Learned estimates of DFT results for known or invented materials (not simulated directly):

Ga2Ti in P6_422 was studied in ML-r²SCAN, where its spectral reflectance R(λ) at 650 nm equals 52.4 %.